ML-r²SCAN with HSE06 band edges predicts that the Caᵢ defect in tetragonal lanthanum niobate (growth conditions giving the lowest defect formation energy) (remark: further charges may be stable) has a formation energy for EF in the middle of the band gap of 1.54 eV. an ML model of the study of a defect (r²SCAN, against HSE06's band edges) gives vanadium incorporated on the Si sublattice in BeCdSi₂As₄ in I4̄, #82 (remark: further charges may be stable) a ΔHf of the defect at EF = E_VBM + Eg/2 in its most favorable growth limit of 1.06 eV.